These notes report only estimates from a machine-learned model of what the named methods would give, not calculations or measurements. Some random noise has been added.

With the ML-HSE06 functional, the defect-pair binding energy for Li at a site normally held by Ge and an interstitial Zr atom side by side in SiGe, ordered as zinc blende (the real alloy is random) (remark: all defects neutral) works out to 3.08 eV.
Note on the first-neighbour pair formed by the Pd-on-Si substitution and interstitial F in silicon: neutral-pair binding energy (positive when the pair is more stable than its separate neutral parts) with ML-HSE06 is about 1.8 eV.
Note on substitutional Pd on the Si site adjacent to Ni on the Ge sublattice in SiGe (F-43m): complex binding energy (sum of the two neutral formation energies minus that of the neutral pair) with ML-HSE06 is 0.9 eV.
Going by ML-HSE06, the neutral binding energy (referenced to the two isolated neutral defects, positive if pairing is favoured) for a pair of adjacent defects in SiGe, ordered as zinc blende (the real alloy is random) comprising one vanadium atom in place of a host Si atom and Pd at an interstitial site should be about 1.1 eV.
With the ML-HSE06 functional, the total binding energy (energy released on assembling the neutral cluster from isolated neutral defects) for a complex of one vacancy and two Mg and two N on adjoining lattice sites in Si (Fd-3m) works out to about 7.0 eV.
The ML-HSE06 result for the attachment energy (one extra neutral interstitial joining a neutral cluster, positive if bound) of an extra Ta atom between lattice sites added to a vacant site bordered by one Se in substitutional positions in silicon is 2.99 eV.
When interstitial S held at a monovacancy with three C substituted in its first shell in Si (remark: all defects neutral) is treated with ML-HSE06, the stepwise interstitial binding energy is 3.91 eV.
Applied to the Sb3PV cluster in silicon, ML-HSE06 gives the total complex binding energy (summed formation energies of the neutral constituents minus that of the neutral cluster) as 6.3 eV.
The value we adopt for the ML-HSE06 pair binding energy (energy of the isolated neutral defects minus that of the neutral pair) of vanadium on the Si sublattice immediately neighbouring an extra Nb atom between lattice sites in SiGe, ordered as zinc blende (the real alloy is random) is about 1.7 eV.
ML-HSE06 | germanium with the Sr-on-Ge substitution sitting right next to La occupying one Ge site (remark: all defects neutral) | pairwise binding energy | 1.88 eV
At the ML-HSE06 level, the capture energy (drop in energy on adding one neutral interstitial to the neutral cluster) for interstitial Cr trapped by a vacancy whose nearest neighbours include three Te in germanium is 1.2 eV.
In the ML-HSE06 description of the nearest-neighbour pair of As substituting for Ge and one Na atom in an interstitial position in germanium (remark: all defects neutral), the pair binding energy is 0.2 eV.
The ML-HSE06 prediction for the sequential binding energy (energy with which the preformed neutral cluster holds one further neutral interstitial) of the defect in Si made by adding the Sc_i defect to a single Ga3V defect is about 1.9 eV.
